Estimates for ideal, clean interfaces

surrogate r2SCAN+rVV10 gives SrTiO3 (100) deposited on perovskite CaSnO3 (100) a work of interfacial separation of 1.36 J/m^2.
surrogate r2SCAN+rVV10 gives Fm-3m SrF2(110) on P21/c LaTaO4(100) a work of interfacial separation of 1.65 J/m^2.
surrogate r2SCAN+rVV10 predicts that Y2C (0001) deposited on PtAs2 (100) (remark: this method failed a lab check: work of separation) has a work of interfacial separation of 3.08 J/m^2.
surrogate r2SCAN+rVV10 gives IrSi (011) deposited on HfSe3 (001) (remark: this method failed a lab check: work of separation) a work of interfacial separation of 0.77 J/m^2.
surrogate r2SCAN+rVV10 predicts that the Bi (0001)–Al-ended Ti2AlC (0001) interface (remark: this method has passed no lab check, and failed one on pairs that react) has a work of separation (WoS) of 0.75 J/m^2.
surrogate r2SCAN+rVV10 gives NbGa3 (001) deposited on CsS (101) (remark: this method failed a lab check: work of separation) a work of interfacial separation of 0.38 J/m^2.
surrogate r2SCAN+rVV10 predicts that Sc(0001) on Ta2O5(111) (B-type pentoxide structure) (remark: this method failed a lab check: a work of adhesion's change between two substrates) has a work of separation (WoS) of 2.61 J/m^2.
surrogate r2SCAN+rVV10 gives WC (10-10) deposited on MoP (0001) a work of interfacial separation of 5.92 J/m^2.
surrogate r2SCAN+rVV10 gives Pb (111) deposited on Cu (110) a work of interfacial separation of 2.07 J/m^2.
surrogate r2SCAN+rVV10 gives FePd (001) deposited on Bi2O2Te (101) (remark: this method failed a lab check: work of separation) a work of interfacial separation of 2.23 J/m^2.
surrogate r2SCAN+rVV10 predicts that TiAl (001) deposited on BaSnO3 (110) (remark: this method failed a lab check: work of separation) has a work of interfacial separation of 3.96 J/m^2.
surrogate r2SCAN+rVV10 predicts that Cmcm BaCu4S3(011) on F-43m ZnSe(110) has a work of interfacial separation of 0.63 J/m^2.